{"compound": "cobalt-hafnium-nickel metallic glass (41 at.% Co, 30 at.% Hf and 29 at.% Ni)", "method": "ML-r2SCAN", "remark": "a learned potential made the glass; the modulus is about 15% above a fully relaxed glass's", "elastic modulus [GPa]": 127}
{"compound": "amorphous nickel-silicon-nitrogen-hydrogen (44 at.% Ni, 23 at.% Si, 16 at.% N and 17 at.% H, density 1.949 g/cm³)", "method": "ML-r2SCAN+rVV10", "remark": "a learned potential made the glass", "elastic modulus [GPa]": 113}
{"compound": "a-Te-La-Si-O (cation ratio Te:La:Si = 66:26:8)", "method": "ML-r2SCAN+rVV10", "remark": "a learned potential made the glass", "elastic modulus [GPa]": 46.3}
{"compound": "amorphous Te19As11Se70", "method": "ML-r2SCAN+rVV10", "remark": "a learned potential made the glass", "elastic modulus [GPa]": 14.4}
{"compound": "aluminum-copper-silicon-phosphorus metallic glass (46 at.% Al, 17 at.% Cu, 12 at.% Si and 25 at.% P)", "method": "ML-r2SCAN", "remark": "a learned potential made the glass; the modulus is about 15% above a fully relaxed glass's", "elastic modulus [GPa]": 91}
{"compound": "a-In-Mg-Ge-O (cation ratio In:Mg:Ge = 71:24:5)", "method": "ML-r2SCAN+rVV10", "remark": "a learned potential made the glass", "elastic modulus [GPa]": 111}
{"compound": "iron-hafnium-cobalt-boron metallic glass (70 at.% Fe, 9 at.% Hf, 6 at.% Co and 15 at.% B)", "method": "ML-r2SCAN", "remark": "a learned potential made the glass; the modulus is about 15% above a fully relaxed glass's", "elastic modulus [GPa]": 154}
{"compound": "a-Zr-Ca-Al-O (cation ratio Zr:Ca:Al = 49:27:24)", "method": "ML-r2SCAN+rVV10", "remark": "a learned potential made the glass", "elastic modulus [GPa]": 115}
{"compound": "amorphous silver-silicon-antimony-tellurium (32 at.% Ag, 13 at.% Si, 12 at.% Sb and 43 at.% Te)", "method": "ML-r2SCAN+rVV10", "remark": "a learned potential made the glass", "elastic modulus [GPa]": 33.2}
{"compound": "a-Ga-Si-Zn-O (cation ratio Ga:Si:Zn = 62:24:14)", "method": "ML-r2SCAN+rVV10", "remark": "a learned potential made the glass", "elastic modulus [GPa]": 92}
{"compound": "amorphous Sn14Si13Se73", "method": "ML-r2SCAN+rVV10", "remark": "a learned potential made the glass", "elastic modulus [GPa]": 15.4}
{"compound": "amorphous Sb39In32Nb29 oxide", "method": "ML-r2SCAN+rVV10", "remark": "a learned potential made the glass", "elastic modulus [GPa]": 90}
{"compound": "amorphous Ta59Ti41 oxide", "method": "ML-r2SCAN+rVV10", "remark": "a learned potential made the glass", "elastic modulus [GPa]": 99}
{"compound": "amorphous Y61Ta25Ti14 oxide", "method": "ML-r2SCAN+rVV10", "remark": "a learned potential made the glass", "elastic modulus [GPa]": 113}
{"compound": "amorphous La94Ir6 oxide", "method": "ML-r2SCAN+rVV10", "remark": "a learned potential made the glass", "elastic modulus [GPa]": 78}
{"compound": "amorphous Sn/Si-doped Ga2O3 (12 cation % Sn and 11 cation % Si)", "method": "ML-r2SCAN+rVV10", "remark": "a learned potential made the glass", "elastic modulus [GPa]": 113}
{"compound": "a-Sr-Hf-Al-O (cation ratio Sr:Hf:Al = 65:28:7)", "method": "ML-r2SCAN+rVV10", "remark": "a learned potential made the glass", "elastic modulus [GPa]": 70}
{"compound": "amorphous Sn41Ga22Zn20Ta17 oxide", "method": "ML-r2SCAN+rVV10", "remark": "a learned potential made the glass", "elastic modulus [GPa]": 115}
{"compound": "amorphous Hf75Co25 oxide", "method": "ML-r2SCAN+rVV10", "remark": "a learned potential made the glass", "elastic modulus [GPa]": 141}
{"compound": "nickel-copper-silicon metallic glass (81 at.% Ni, 7 at.% Cu and 12 at.% Si)", "method": "ML-r2SCAN", "remark": "a learned potential made the glass; the modulus is about 15% above a fully relaxed glass's", "elastic modulus [GPa]": 124}
{"compound": "cobalt-nickel-iron-tungsten metallic glass (55 at.% Co, 28 at.% Ni, 11 at.% Fe and 6 at.% W)", "method": "ML-r2SCAN", "remark": "a learned potential made the glass; the modulus is about 15% above a fully relaxed glass's", "elastic modulus [GPa]": 157}
{"compound": "a-Si31Al8.2B3.9O10.2N46.6", "method": "ML-r2SCAN+rVV10", "remark": "a learned potential made the glass", "elastic modulus [GPa]": 222}
{"compound": "amorphous W at 3.674 g/cm³", "method": "ML-r2SCAN+rVV10", "remark": "a learned potential made the glass", "elastic modulus [GPa]": 543}
{"compound": "amorphous boron-carbon-nitrogen (9 at.% B, 88 at.% C and 3 at.% N, density 3.233 g/cm³)", "method": "ML-r2SCAN+rVV10", "remark": "a learned potential made the glass", "elastic modulus [GPa]": 717}
{"compound": "amorphous Sb58B18Se24", "method": "ML-r2SCAN+rVV10", "remark": "a learned potential made the glass", "elastic modulus [GPa]": 33.0}
{"compound": "amorphous In50Zn27Sn23 oxide", "method": "ML-r2SCAN+rVV10", "remark": "a learned potential made the glass", "elastic modulus [GPa]": 110}
{"compound": "a-B-Te-P-Zn-O (cation ratio B:Te:P:Zn = 69:22:5:4)", "method": "ML-r2SCAN+rVV10", "remark": "a learned potential made the glass", "elastic modulus [GPa]": 41.1}
{"compound": "a-Te-Si-Ta-O (cation ratio Te:Si:Ta = 53:37:10)", "method": "ML-r2SCAN+rVV10", "remark": "a learned potential made the glass", "elastic modulus [GPa]": 56}
{"compound": "a-Ga-Si-W-Zn-O (cation ratio Ga:Si:W:Zn = 42:27:19:12)", "method": "ML-r2SCAN+rVV10", "remark": "a learned potential made the glass", "elastic modulus [GPa]": 59}
{"compound": "amorphous Ti76Te15Ni9 oxide", "method": "ML-r2SCAN+rVV10", "remark": "a learned potential made the glass", "elastic modulus [GPa]": 101}
{"compound": "amorphous As39Te61", "method": "ML-r2SCAN+rVV10", "remark": "a learned potential made the glass", "elastic modulus [GPa]": 19.4}
{"compound": "a-La-Zn-Si-O (cation ratio La:Zn:Si = 61:23:16)", "method": "ML-r2SCAN+rVV10", "remark": "a learned potential made the glass", "elastic modulus [GPa]": 80}